## Tl₁₆Fe₂₄GeRhSeS₃₃ in R3̄
ML-r²SCAN+rVV10 results
isotopically pure average lattice thermal conductivity at 300 K (r2SCAN, BTE): 0.49 W/m-K